Neural-network predictions for known or invented materials (not calculations).

According to ML-r²SCAN, ScIrO3 (Pnma) (calculated at 300 K) has an isotope-pure lattice thermal conductivity (LTC) of 6.0 W/mK.
According to ML-r²SCAN+rVV10 with HSE06 band edges, the Fm-3m GeTe(111)/P-3m1 MgI2(0001) heterojunction has a barrier height for holes going from GeTe to MgI2 of 2.55 eV.
At the ML-r²SCAN+rVV10 level, Br4SiCl5(401) surface (C2/m) shows a surface formation energy of 0.13 J/m2.
At the ML-r²SCAN+rVV10 level, the W2B(101)/Sn(100) interface (remark: this method failed a lab check) shows a work of separation W_sep of 2.98 J/m2.
According to ML-r²SCAN with hybrid band edges, the amorphous Sc0.5Ti0.5O1.07N0.46/GaSb interface (remark: a learned potential made the glass; this method failed a lab check) has a conduction band offset (Sc0.5Ti0.5O1.07N0.46 relative to GaSb) of 0.90 eV.
At the ML-r²SCAN level, CaPd2Ga5 (Immm) shows a plasma frequency of 5.36 eV.
According to ML-r²SCAN, Li8GeO3N2 (I-4m2) has a predicted bandgap energy of 3.32 eV.
According to ML-r²SCAN+U, W3Si2O13 (P31m) (calculated at 300 K) has an isotope-pure lattice thermal conductivity (LTC) of 4.4 W/mK.